C12H8I2S (Pc) by ML-r2SCAN+rVV10 → hole mass 4.7 m_e
AuCuInLa (F$\bar{4}$3m) by ML-DFT (r2SCAN) → plasma frequency 4.87 eV
CuS$_7$SnY$_3$ (P6$_3$), (10$\bar{1}$2) slab, from the bulk band edges by ML-hybrid DFT (HSE06) → ionization potential 5.98 eV
tetragonal Ti$_5$Si$_4$ (001)/cubic Li$_3$Sb (100) Schottky contact by ML-r2SCAN+rVV10 with HSE06 band edges (remark: this method failed a lab check) → electron barrier 0.67 eV
Ir$_3$Ni$_5$ (R$\bar{3}$m), (0001) slab by ML-DFT (r2SCAN) → adsorption energy of OH by r2SCAN -0.12 eV
Co(0001) on W2B(101) (CuAl2 structure) by ML-r2SCAN+rVV10 (remark: this method failed a lab check) → work of separation 4.86 J/m²
CaSi on 3C-SiC(110) by ML-DFT (r2SCAN) → interface energy 1.97 J/m²
Ta$_{22}$PdAuN$_{24}$ (R32) by ML-DFT (r2SCAN) → formation energy -1.13 eV per atom
ordered Na$_{0.5}$Li$_{0.5}$YTe$_2$ (Cmcm), (130) slab by ML-r2SCAN+rVV10 → surface energy 0.47 J/m²
Cu$_3$O$_8$V$_2$ (R$\bar{3}$m), (20$\bar{2}$5) slab, from the bulk band edges by ML-DFT (r2SCAN) → ionization potential 6.80 eV
InPt$_3$Sr$_2$ (P4$_2$/mmc) by ML-DFT (r2SCAN) → estimated band gap 0.00 eV
O$_6$PtSr$_2$Zr (Fm$\bar{3}$m) by ML-DFT (r2SCAN) → hole mass 2.19 m_e
ZrSe$_3$ monolayer contacted by HfN (100) by ML-r2SCAN+rVV10 with HSE06 band edges (remark: this method failed a lab check) → electron barrier 0.27 eV
ZrZnGa (Imma) by ML-DFT (r2SCAN) → estimated band gap 0.00 eV
AlB$_2$O$_6$Ru (R$\bar{3}$) by ML-PBEsol+U → static dielectric constant 9.2
Au (001) on a CaCO$_3$ (10$\bar{1}$4) (calcite type) substrate by ML-r2SCAN+rVV10 with HSE06 band edges → electron barrier 4.36 eV
β-AlGaO$_3$/β-(In$_{0.125}$Ga$_{0.875}$)$_2$O$_3$ heterojunction, pseudomorphic on β-AlIn$_{0.25}$Ga$_{0.75}$O$_3$(001) by an ML model of a dielectric-dependent hybrid + SOC (remark: this method failed a lab check) → electron barrier from the first layer into the second -1.11 eV
a-La$_{0.6}$Zr$_{0.4}$O$_{1.7}$/InGaP$_2$ insulator-semiconductor interface by ML-r2SCAN with hybrid band edges (remark: a learned potential made the glass; this method failed a lab check) → electron barrier 1.84 eV
ordered Rb$_{0.75}$Li$_{1.25}$CuBiF$_7$ (Ia$\bar{3}$d) by ML-rev-vdW-DF2 → formation energy -2.45 eV per atom
GeO$_4$Sr$_2$ (Pnma), Vac$_\text{Ge}$ (q = 0) defect, germanium chemical potential at its upper limit by ML-DFT (r2SCAN) → formation energy 9.75 eV
crystalline Pt3Nb on amorphous Al2O3 by ML-DFT (r2SCAN) (remark: a learned potential made the glass; this method failed a lab check) → effective work function 4.97 eV
Ag$_2$KS$_4$Sb (P3$_2$21) by ML-r2SCAN and r2SCAN+rVV10 → static dielectric constant 9.7
AlGaN$_2$ (000$\bar{1}$) with a PtSn$_4$ overlayer by ML-r2SCAN with HSE06 band edges (remark: this method failed a lab check) → electron barrier 2.26 eV
P-3m1 AgScSe2(10-10) on R-3m RbLuS2(0001) by ML-r2SCAN+rVV10 with HSE06 band edges → valence offset (film less substrate) -0.94 eV